formula	symmetry	theory	incompressibility [GPa]
Fr2Gd3AgO6	Ima2	ML-r²SCAN	77